Calculated results with some random noise added

wurtzite GaN, one Cd atom in place of a host Ga atom paired with the Sc_Ga substitutional defect at nearest-neighbour distance; approximate HSE06; binding energy (positive if they attract) (Cd_Ga(-1) + Sc_Ga(0) → Cd_Ga–Sc_Ga(-1)) 0.27 eV
rutile SnO2, first-neighbour pair formed by the N_O substitutional defect and an empty O lattice site; approximate HSE06 (remark: at or just beyond a band edge in HSE06); +1/-1 level, VBM-referenced 2.98 eV
monoclinic HfO2, Ta in place of one Hf atom; approximate HSE06; ε(0/-1) above the valence band maximum 4.63 eV
monoclinic ZrO2, substitutional Ti on the Zr site immediately neighbouring one Ge atom in place of a host Zr atom; approximate HSE06; -2/-3 thermodynamic level (from VBM) 4.33 eV
monoclinic Ga2O3, complex of a N_O substitution and S at an O site; approximate HSE06; +1/-1 ionization level above the VBM 2.79 eV
α-quartz SiO2, Na at an interstitial site in the first coordination shell of Ga occupying one Si site; approximate HSE06; binding energy of the pair in charge state +1 0.27 eV
rutile GeO2, one F atom in place of a host O atom with the Sb_Ge substitutional defect as its nearest neighbour; approximate HSE06; neutral complex dissociation energy 0.19 eV
Al2O3, Pt interstitial with charge +2, θ-phase; approximate r2SCAN; energy barrier for diffusion (excluding formation) (along [0 1 0]) 1.32 eV
4H-SiC, Cl_C-Ga_Si pair; approximate HSE06; +2/+1 level, VBM-referenced 2.66 eV
tetragonal SrTiO3, nearest-neighbor pair of a vacancy on the Sr site and an Al_Ti substitution; approximate HSE06 (remark: sensitive to the host's soft mode; the perfect host can distort, which the reference lacks); binding energy of the complex formed via Al_Ti(-1) + v_Sr(-2) → Al_Ti–v_Sr(-3) -0.01 eV
3C-GaP, magnesium on the gallium site next to a missing gallium atom; approximate HSE06 (remark: Mg_Ga–v_Ga(-1) can rearrange into a lower defect; Mg_Ga–v_Ga can rearrange into a lower defect; v_Ga can rearrange into a lower defect); binding energy (positive if they attract) (Mg_Ga(-1) + v_Ga(0) → Mg_Ga–v_Ga(-1)) 0.96 eV
hexagonal La2O3, Ge_La substitutional defect immediately neighbouring Hf at a site normally held by La; approximate HSE06 (remark: the host may rearrange around Ge_La–Hf_La(0)); binding energy (positive if they attract) (Ge_La(-1) + Hf_La(+1) → Ge_La–Hf_La(0)) 0.37 eV
cubic Y2O3, Zr occupying one Y site paired with the Ge_Y substitutional defect at nearest-neighbour distance; approximate HSE06; association energy for Ge_Y(-1) + Zr_Y(+1) → Ge_Y–Zr_Y(0) 0.69 eV
rock-salt MgO, F at a site normally held by O and Sc at a site normally held by Mg side by side; approximate HSE06; E_B (neutral) 0.8 eV
β-Si3N4, vacancy left by a missing Si atom with a single N vacancy as its nearest neighbour; approximate HSE06; ε(+1/0) referenced to the valence band edge 0.81 eV
In0.5Ga0.5As, with In and Ga in alternate (001) planes (the real alloy is mostly random), interstitial Sb in the +1 charge state; approximate r2SCAN (remark: The search reached its limit of time before it had tried every likely hop, so a lower path is likelier than usual); migration barrier (along [1 0 0]) 1.29 eV
YOF, interstitial S atoms, q = +2, rhombohedral; approximate r2SCAN (remark: In r2SCAN a form with the displaced host atom further from the guest, or the host further rearranged, lies up to 0.6 eV below the lowest compact form; In r2SCAN the search met a form with two or more host atoms on other elements' sites, 2.3 eV under the path's top); hopping barrier for long-range diffusion (within the (0 0 1) plane) 1.64 eV
2H-AlN, Ti_Al substitution beside S on the N site; approximate HSE06 (remark: at or just beyond a band edge in HSE06); transition level above valence band (0/-1) 5.47 eV
InGaZnO4 (P2/m), O_i defect in the first coordination shell of an extra O atom between lattice sites, an ordered alloy; approximate HSE06; neutral complex dissociation energy -0.34 eV
bulk hexagonal BN, C at a site normally held by B paired with one Al atom in place of a host B atom at nearest-neighbour distance; approximate HSE06; binding energy (positive if they attract) (Fermi level at the valence band's top) 0.46 eV
diamond-cubic Ge (Fd-3m), Sn on Ge's site next to interstitial Li; approximate HSE06; Fermi-level-dependent binding energy at the valence band's top -0.37 eV
zinc-blende GaSb, Si at a Sb site beside substitutional Ga on the Sb sublattice; approximate HSE06 (remark: Ga_Sb(0) may not be converged); binding energy, neutral complex from neutral partners 0.31 eV
c-In2O3, substitutional Mo on the In sublattice paired with a H atom at an interstitial site; approximate HSE06; binding energy (positive if they attract) (Fermi level at the conduction band's bottom) -0.3 eV
ZrSiO4 (I41/amd), Ni migration by the interstitial mechanism, zircon-type, charge +2, unpaired electrons: 2; approximate HSE06; migration barrier (along [0 0 1]) 0.38 eV
HfSiO4, Ga_int^+1, zircon-type; approximate r2SCAN; migration barrier (along [0 0 1]) 0.03 eV
ZnTe, Na_Zn–V_Zn pair in the -3 charge state, zinc-blende; approximate r2SCAN (remark: The guest and the vacancy have formal charges of one sign, so they may repel, and be kept together only by the definition; In r2SCAN a form with the empty site further from the guest, or the host further rearranged, lies up to 0.2 eV below the lowest compact form); migration enthalpy (in all three dimensions) 1.58 eV
zinc-blende AlAs, Fe interstitial, q = 0, unpaired electrons: 2; approximate r2SCAN; kinetic barrier to long-range diffusion (in all three dimensions) 1.23 eV
cubic GaAs, first-neighbour pair formed by a single Ga atom replacing As and a single Mg atom replacing Ga; approximate HSE06; binding energy (positive if they attract) (Ga_As(+1) + Mg_Ga(-1) → Ga_As–Mg_Ga(0)) 0.61 eV
Hf0.5Zr0.5O2 in hafnia's polar orthorhombic form, with Hf and Zr in alternate (001) planes, substitutional La on the Hf site with the W_Hf substitutional defect as its nearest neighbour; approximate HSE06; ε(-1/-2) above the valence band maximum 4.75 eV
diamond cubic Si (Fd-3m), interstitial chlorine beside sulfur at a silicon site; approximate HSE06; binding energy (positive if they attract) (S_Si(0) + Cl_i(0) → S_Si–Cl_i(0)) 2.44 eV